Estimated by a model fitted to DFT

compound  case  method  remark  transition level above valence band (+1/0) [eV]
zinc-blende InP  vanadium interstitial paired with a phosphorus antisite on the indium site  estimated HSE06  shallow levels aren't counted  1.24